Mg<sub>3</sub>TiNb<sub>3</sub>N<sub>8</sub> [R-3m, No. 166]; ML-r2SCAN; interband ε<sub>2</sub> at 1.5 eV 0.75
NaGdTe<sub>2</sub> [R-3m, No. 166]; ML-r2SCAN+rVV10; phonon free energy at 298 K -58 meV per atom
Rb<sub>4</sub>Au<sub>2</sub>O [I4/mmm, No. 139]; ML-HSE06; α<sub>e</sub> 26.3 Å³ per formula unit
RbSi<sub>3</sub>Te<sub>3</sub>As<sub>5</sub> [Cm, No. 8]; ML-r2SCAN+rVV10; Young's modulus E 30.0 GPa
Cu<sub>2</sub>Au<sub>6</sub>Ga [Fmmm, No. 69]; ML-r2SCAN; single-crystal elastic constant C13 134 GPa
HgS<sub>3</sub> [P2<sub>1</sub>/m, No. 11], (100) facet, from the bulk band edges; ML-HSE06; CBM depth below vacuum 4.40 eV
LiCrW<sub>2</sub>O<sub>8</sub> [C2/c, No. 15], temp. 300 K; ML-r2SCAN+U; lattice part of the thermal conductivity along c 6.8 W m⁻¹ K⁻¹
CaCu<sub>4</sub>As<sub>2</sub> [I4/mcm, No. 140]; ML-r2SCAN; lowest of the three principal unscreened plasma energies 3.08 eV
Na<sub>10</sub>H<sub>12</sub>N<sub>2</sub>O<sub>4</sub>Zn [P2/c, No. 13]; ML-r2SCAN+rVV10; Poisson's coefficient ν 0.267
HfRh<sub>4</sub>B [P6/mmm, No. 191]; ML-r2SCAN; universal anisotropy index A^U 0.48
CaV2Cl12 [C2]; ML-HSE06; α<sub>e</sub> 46.2 Å³ per formula unit
Ca2Zn3In [Fmmm]; ML-r2SCAN; width of the hyperbolic frequency range 0.000 eV